Estimated by a model fitted to DFT

Formula & Theory & Remark & Result \\
\hline
orthorhombic Cu2SnTe3(010)/cubic BaF2(110) & ML-estimated r2SCAN+rVV10 & this method failed a lab check: work of separation & work per unit area to separate the interface into two free surfaces 0.42 J/m2 \\
P63/mcm Hf5Al3N(10-10) on I4/mcm Ta2B(001) & ML-estimated r2SCAN+rVV10 & - & work per unit area to separate the interface into two free surfaces 4.07 J/m2 \\
Pmmn Cu3Ge(100) on Pnma NiGe(001) & ML-estimated r2SCAN+rVV10 & - & work per unit area to separate the interface into two free surfaces 2.3 J/m2 \\
hexagonal La(0001)/tetragonal CuBSe2(110) & ML-estimated r2SCAN+rVV10 & this method failed a lab check: work of separation & work per unit area to separate the interface into two free surfaces 1.71 J/m2 \\
rhombohedral RbTmS2(10-11)/tetragonal K2PtCl4(111) & ML-estimated r2SCAN+rVV10 & - & work per unit area to separate the interface into two free surfaces 0.54 J/m2 \\
cubic ZrRh3(110)/cubic Na2Se(110) & ML-estimated r2SCAN+rVV10 & this method failed a lab check: work of separation & work per unit area to separate the interface into two free surfaces 1.35 J/m2 \\
cubic BaZrO3(100)/tetragonal BaCu2O2(001) & ML-estimated r2SCAN+rVV10 & - & work per unit area to separate the interface into two free surfaces 2.42 J/m2 \\
Na(110)/TiSi2(111) (C49 type) interface & ML-estimated r2SCAN+rVV10 & this method has passed no lab check, and failed one on pairs that react & reversible work per unit area to separate the interface into two free surfaces 1.21 J/m2 \\